A fitted model's guesses for real and hypothetical materials (not simulated directly).

orthorhombic W2IrC2 (Immm, No. 71) by ML-r²SCAN -> reflectance at 650 nm 55.9 %